Estimates from a network trained on simulations for known or invented materials

We ran ML-r²SCAN+rVV10 with HSE06 band edges on the HfSiS–monolayer HfS2 interface (remark: this method failed a lab check) and found that its electron barrier height is 0.3 eV.
We ran ML-r²SCAN, without spin-orbit coupling, over all directions on ZrU2O8 (C2/c) and found that its conduction-band effective mass is 12 mₑ.
When InAs(001) contacted by Ti2AlC is calculated with ML-DFT (r2SCAN), the specific interface energy γ_i is -0.3 J m-2.
When a (31-1)-oriented surface of CaIF (C2) is calculated with ML-r²SCAN+rVV10, the ionization potential (IP) is 6.1 eV.